compound	symmetry	system	functional	κL (isotopically pure) [W/m-K]
monoclinic Bi2TeS2	C2/m, No. 12	at T = 300 K	ML-r²SCAN+rVV10	1.21